Output of a DFT surrogate for possibly hypothetical materials (not first-principles results):

| Compound | Theory | Remark | Schottky barrier to the valence band [eV] |
|---|---|---|---|
| Cmcm ZrSi2(010) on P21/m ZrSe3(001) | ML-r2SCAN+rVV10 with HSE06 band edges | this method failed a lab check | 0.82 |
| α-Al (111)/orthorhombic beryllium silicon nitride (100) | ML-r2SCAN+rVV10 with HSE06 band edges | this method failed a lab check | 3.41 |
| cubic TmMg (111)/trigonal BaMg2P2 (0001) | ML-r2SCAN+rVV10 with HSE06 band edges | this method failed a lab check; 4f levels left out | 1.67 |
| orthorhombic dicobalt silicide (100)/tetragonal silver hexafluorotantalate (001) | ML-r2SCAN+rVV10 with HSE06 band edges | this method failed a lab check | 3.26 |